Machine-learning estimates, not calculations

Within surrogate HSE06 hybrid DFT, Re on Al's site next to Si on Al's site in rhombohedral LaAlO3 [R-3c] (remark: shallow levels aren't counted) is found to have a (3+/2+) thermodynamic transition level above the valence band edge of 2.93 eV.
Diffusion of interstitial Cu in bixbyite Y₂O₃ (charge state +2) was studied in ML-predicted r2SCAN meta-GGA, where its migration barrier equals 0.89 eV.
Within estimated HSE06 hybrid DFT, a Hf-for-Zn substitution complexed with a native Zn interstitial (Hf_Zn–Znᵢ) in wurtzite ZnO (remark: shallow levels aren't counted) is found to have a (4+/2+) thermodynamic transition level above the valence band edge of 2 eV.
Within ML-r2SCAN meta-GGA, migration of the Cu_In–v_In pair in bixbyite In₂O₃ (charge state -5) is found to have a migration barrier of 1.88 eV.
Within ML-estimated HSE06 hybrid DFT, a Be-for-Ga substitution complexed with a Ta-for-Ga substitution (BeGa–TaGa) in monoclinic Ga₂O₃ (remark: shallow levels aren't counted) is found to have a donor ionization energy (+/0) of 0.37 eV.
Within ML-HSE06 hybrid DFT, Ge on Al's site next to interstitial Ni in alpha-Al2O3 [R-3c] is found to have a binding energy Eb (Ge_Al (q = -1) + Niᵢ (q = 0) → (Ge_Al-Niᵢ) (q = -1), isolated defects minus complex) of 0.96 eV.
Migration of the La_Zn–v_Zn pair in zinc-blende ZnSe (charge state -1) was studied in surrogate r2SCAN meta-GGA, where its migration barrier equals 1.87 eV.
S on a lattice site complexed with interstitial Co (S_Si–Coᵢ) in diamond cubic Si [No. 227] was studied in estimated HSE06 hybrid DFT (remark: shallow levels aren't counted), where its (+/0) thermodynamic transition level above the valence band edge equals 1.01 eV.